# Learned estimates of DFT results for real and hypothetical materials (not first-principles results)

With ML-r²SCAN+rVV10, we obtain for amorphous Zr48Ni32Al20 oxynitride with 8% N (remark: a learned potential made the glass) a formation energy relative to the pure elements of -2.95 eV/atom.

With ML-r2SCAN, we obtain for amorphous SiO₂/HfO₂ with a mixed-oxide dipole layer (75% Ag, 25% Y) (remark: a learned potential made the glass; this method failed a lab check; the HfO2 is largely crystalline) a Vt shift of -0.892 V.

Calculations on potassium diffusing interstitially in K₂Se₃ [Cmc2₁] (ion charge: 1, path: the easiest) with ML-HSE06 on a learned potential's paths yield a migration energy barrier of 0.22 eV.

Calculations on In at infinite dilution in Nb with ML-r2SCAN yield a solution energy relative to the elemental solute of -0.33 eV.

With ML-r²SCAN with HSE06 band edges, we obtain for a TaNi₂/InAs(110) Schottky contact (remark: this method failed a lab check) an electron barrier height of -0.46 eV.

With ML-r2SCAN, we obtain for InGa₃Ag₂F₁₄ [P1̄] (remark: without LO-TO splitting) a highest Γ-point phonon frequency of 612 1/cm.

Calculations on the (112) facet of Mg₄AuTi₅O₁₆ [P1] with ML-r2SCAN yield a surface formation energy of 1.00 J/m².

Calculations on CuMnTeO6 [C2] with ML-r²SCAN+U yield a ΔHf of -1.26 eV/atom.

With ML-r2SCAN, we obtain for a neutral Ag vacancy in Rb2AgCuF8 [Immm] (Ag-rich) an E_f of 5.87 eV.

With ML-r2SCAN, we obtain for BaSi₂O₂N₂ [Pbcn] a B0 of 120 GPa.

Calculations on BaSiSn₃P₄O₁₇ [P6₃/m] with ML-r2SCAN yield a modulus of rigidity of 34.8 GPa.

Calculations on a tin-on-sulfur antisite (SnS) in SnSiS₃ [P2₁/c] (defect formation energy minimized over growth conditions) with ML-r²SCAN+rVV10 with HSE06 band edges (remark: further charges may be stable) yield a defect formation energy E^f for a mid-gap Fermi level of 1.90 eV.

With ML-r²SCAN+U+rVV10, we obtain for CaMg₃SiGe₃F₃₂ [Cm] a modulus of rigidity of 14.3 GPa.

With ML-HSE06, we obtain for HfSnO₄ [Pmn2₁] an estimated band-gap energy of 4.06 eV.

Calculations on a Ta₃Sb/CdS(0001) Schottky contact with ML-r2SCAN yield a specific interfacial energy of 0.38 J/m².

Calculations on ScZr₂Li₃C₆ [R3m] with ML-PBEsol yield a B0 of 129 GPa.